Every entry in this file is a machine-learned estimate of what the listed functional would return, not a calculated or measured result. Some random noise has been added.

With surrogate HSE06, the binding energy of the complex (isolated defects minus complex) for neutral defects for interstitial Cu next to interstitial Fe in cubic Sc2O3 (Ia-3) is 0.1 eV.
Note that the surrogate HSE06 binding energy for neutral defects (energy cost of separating the pair) for the Nb_Al-Pt_Al associate in alpha-Al2O3 is 2.0 eV.
Using surrogate r2SCAN, we find that the solute segregation energy (energy with the dopant at its preferred interface site less that with it in the semiconductor) for the W_i defect located at the Si<sub>3</sub>Ge(001)/a-Sc<sub>2</sub>O<sub>3</sub> boundary (remark: an idealized interface; a learned potential made the glass) is -0.5 eV.
This section concerns the N_Si substitutional defect sitting between the a-Si<sub>0.7</sub>Ge<sub>0.3</sub>O<sub>2</sub> film and the Si(001) surface (remark: an idealized interface; a learned potential made the glass), whose best-site segregation energy in surrogate r2SCAN is about -2.69 eV.
